{"formula": "KBaHfWO6", "sg": "F-43m", "case": "neutral O vacancy, O-rich", "xc": "ML-r2SCAN meta-GGA", "defect formation energy [eV]": 6.76}